Q: What does ML-r²SCAN+rVV10 with HSE06 band edges give for the scheelite-type HfGeO4(001)/cubic PbTiO3(100) interface?
A: The valence band lineup (film measured from the substrate) is -1.8 eV.

Q: What does ML-r²SCAN+rVV10 with HSE06 band edges give for the cubic SrF2(111)/wurtz-stannite AgCd2GaS4(010) interface?
A: The valence band lineup (film measured from the substrate) is -3.8 eV.

Task: estimate the ML-r²SCAN+rVV10 with HSE06 band edges result for Fm-3m CaS(100) on F-43m TiPtSn(110).
Answer: valence band lineup (film measured from the substrate) -2.2 eV

Q: What does ML-r²SCAN+rVV10 with HSE06 band edges give for the B1 NaI(100)/cubic Si(111) interface, lattice match 2?
A: The valence band lineup (film measured from the substrate) is -2.5 eV.

Task: estimate the ML-r²SCAN+rVV10 with HSE06 band edges result for the monoclinic Ga2O3(100)/orthorhombic BaGeO3(001) interface.
Answer: valence band lineup (film measured from the substrate) 0.3 eV

Task: estimate the ML-r²SCAN+rVV10 with HSE06 band edges result for the α-ZnAl2S4(111)/monoclinic As2Se3(010) interface.
Answer: valence band lineup (film measured from the substrate) -0.1 eV

Task: estimate the ML-r²SCAN+rVV10 with HSE06 band edges result for the monoclinic PrCuS2(001)/cubic SrF2(110) interface (remark: 4f levels left out).
Answer: valence band lineup (film measured from the substrate) 4.9 eV

Q: What does ML-r²SCAN+rVV10 with HSE06 band edges give for the trigonal SrZn2P2(0001)/rhombohedral NaLuS2(10-14) interface?
A: The valence band lineup (film measured from the substrate) is 1.6 eV.

Task: estimate the ML-r²SCAN+rVV10 with HSE06 band edges result for the rhombohedral NaRhO2(0001)/skutterudite CoSb3(110) interface.
Answer: valence band lineup (film measured from the substrate) -1.2 eV

Task: estimate the ML-r²SCAN+rVV10 with HSE06 band edges result for the orthorhombic GeSe(001)/cubic GaAs(110) interface.
Answer: valence band lineup (film measured from the substrate) -0.1 eV

Q: What does ML-r²SCAN+rVV10 with HSE06 band edges give for the anti-Ruddlesden–Popper Ca4Bi2O(001)/trigonal CaZn2P2(0001) interface?
A: The valence band lineup (film measured from the substrate) is 0.6 eV.

Task: estimate the ML-r²SCAN+rVV10 with HSE06 band edges result for the rhombohedral GeSb2Te4(0001)/trigonal SrMg2N2(0001) interface.
Answer: valence band lineup (film measured from the substrate) 0.1 eV

Task: estimate the ML-r²SCAN+rVV10 with HSE06 band edges result for the monoclinic Ba2Bi2O5(100)/cubic BaSnO3(100) interface.
Answer: valence band lineup (film measured from the substrate) 1.5 eV

Task: estimate the ML-r²SCAN+rVV10 with HSE06 band edges result for the rhombohedral KTbS2(10-14)/orthorhombic BaSiN2(010) interface (remark: 4f levels left out).
Answer: valence band lineup (film measured from the substrate) -1.7 eV

Q: What does ML-r²SCAN+rVV10 with HSE06 band edges give for the cubic Pr2O3(110)/monoclinic NiPS3(001) interface (remark: 4f levels left out)?
A: The valence band lineup (film measured from the substrate) is 0.9 eV.

Task: estimate the ML-r²SCAN+rVV10 with HSE06 band edges result for the orthorhombic AlGaN2(010) [wurtzite (10-10)]/cubic Si(100) interface, lattice match 2.
Answer: valence band lineup (film measured from the substrate) -2.3 eV

Task: estimate the ML-r²SCAN+rVV10 with HSE06 band edges result for Fm-3m CaF2(111) on I4/mmm Sr2TiO4(001).
Answer: valence band lineup (film measured from the substrate) -4.0 eV

Task: estimate the ML-r²SCAN+rVV10 with HSE06 band edges result for the orthorhombic BaTiO3(100)/cubic NbRuSb(110) interface.
Answer: valence band lineup (film measured from the substrate) -3.0 eV

Task: estimate the ML-r²SCAN+rVV10 with HSE06 band edges result for the tetragonal PbClF(001)/hexagonal MoTe2(0001) interface.
Answer: valence band lineup (film measured from the substrate) -3.0 eV

Q: What does ML-r²SCAN+rVV10 with HSE06 band edges give for Cc Cu2GeS3(010) on Fm-3m PbTe(100)?
A: The valence band lineup (film measured from the substrate) is -0.2 eV.

Q: What does ML-r²SCAN+rVV10 with HSE06 band edges give for the defect chalcopyrite ZnAl2Se4(100)/orthorhombic Bi2TeO6(010) interface, lattice match 2?
A: The valence band lineup (film measured from the substrate) is 1.5 eV.

Q: What does ML-r²SCAN+rVV10 with HSE06 band edges give for F-43m BeS(110) on P-1 Te3SeO8(001)?
A: The valence band lineup (film measured from the substrate) is 1.1 eV.

Task: estimate the ML-r²SCAN+rVV10 with HSE06 band edges result for the cubic ScN(100)/rhombohedral Al2O3(0001) interface.
Answer: valence band lineup (film measured from the substrate) 3.5 eV

Task: estimate the ML-r²SCAN+rVV10 with HSE06 band edges result for the orthorhombic K2Se3(010)/monoclinic NdS2(011) interface (remark: 4f levels left out).
Answer: valence band lineup (film measured from the substrate) -0.4 eV

Q: What does ML-r²SCAN+rVV10 with HSE06 band edges give for the monoclinic Mg3P2O8(011)/cubic BN(110) interface?
A: The valence band lineup (film measured from the substrate) is -1.6 eV.

Q: What does ML-r²SCAN+rVV10 with HSE06 band edges give for the rhombohedral RbSmO2(10-14)/monoclinic ScAl3N4(010) [wurtzite (11-20)] interface (remark: 4f levels left out)?
A: The valence band lineup (film measured from the substrate) is -1.2 eV.

Q: What does ML-r²SCAN+rVV10 with HSE06 band edges give for the orthorhombic Al2TiO5(011)/rhombohedral RhF3(0001) interface?
A: The valence band lineup (film measured from the substrate) is -0.5 eV.

Task: estimate the ML-r²SCAN+rVV10 with HSE06 band edges result for the orthorhombic SrH2(001)/hexagonal MoSe2(0001) interface.
Answer: valence band lineup (film measured from the substrate) 0.1 eV

Q: What does ML-r²SCAN+rVV10 with HSE06 band edges give for the α-SrTa2O6(100)/cubic Ge(110) interface, lattice match 2?
A: The valence band lineup (film measured from the substrate) is -5.0 eV.

Q: What does ML-r²SCAN+rVV10 with HSE06 band edges give for the cubic ZnAl2O4(100)/cubic CdTe(100) interface?
A: The valence band lineup (film measured from the substrate) is -3.1 eV.

Task: estimate the ML-r²SCAN+rVV10 with HSE06 band edges result for Fm-3m NaF(100) on Imma Ca3GeO(121), fit 2.
Answer: valence band lineup (film measured from the substrate) -7.2 eV

Q: What does ML-r²SCAN+rVV10 with HSE06 band edges give for the kesterite Cu2ZnSnS4(100)/cubic GeTe(111) interface?
A: The valence band lineup (film measured from the substrate) is -1.1 eV.